Rough figures, taken from calculations and perturbed at random

With approximate DFT-HSE06, we obtain for the S-P pair (S$_{C}$–P$_{C}$) in 4H-silicon carbide a binding energy of the complex (P$_{C}$ (q = +1) + S$_{C}$ (q = 0) ⇌ (P$_{C}$–S$_{C}$) (q = +1), isolated defects minus complex) of -0.96 eV.
Calculations on the N-Mg pair (N$_{O}$–Mg$_{Al}$) in rhombohedral perovskite lanthanum aluminate with approximate DFT-HSE06 yield a binding energy of the complex (Mg$_{Al}$ (q = -1) + N$_{O}$ (q = -1) ⇌ (Mg$_{Al}$–N$_{O}$) (q = -2), isolated defects minus complex) of -0.16 eV.